Surrogate-model predictions

hafnon, HfSiO4, one Be atom in place of a host Si atom and an empty Si lattice site side by side
functional: ML-estimated HSE06
fixed-charge binding energy for Be_Si(-2) + v_Si(-4) → Be_Si–v_Si(-6): -2.2 eV

rutile GeO2, Sb occupying one Ge site and Te occupying one O site on neighbouring sites
functional: estimated HSE06
neutral-state association energy: -0.03 eV

β-Ga2O3, La_Ga-F_i complex
functional: ML-predicted HSE06
binding energy in the neutral charge state: 0.68 eV

wurtzite AlN, nearest-neighbor pair of cadmium replacing an aluminum atom and a Br_N substitution
functional: ML-predicted HSE06
complex binding energy, Br_N(+2) + Cd_Al(-1) → Br_N–Cd_Al(+1): 1.48 eV

zinc-blende GaP in F-43m, nearest-neighbor pair of Zn replacing a Ga atom and Ta in place of one Ga atom
functional: estimated HSE06
defect-pair binding energy for Ta_Ga(0) + Zn_Ga(-1) → Ta_Ga–Zn_Ga(-1): 0.09 eV

α-quartz SiO2, As on Si's site next to interstitial Li
functional: ML-HSE06
binding energy (positive if they attract) (Fermi level at the valence band's top): -1.31 eV

CuAu-I ordered InGaAs2, beryllium atom occupying a gallium site paired with a Co_i interstitial, an ordered alloy
functional: surrogate HSE06
binding energy (positive if they attract) (between neutral defects): 1.14 eV

bixbyite In2O3 in Ia-3, vacancy on the oxygen site paired with a chromium interstitial
functional: estimated HSE06
neutral binding energy: 0.94 eV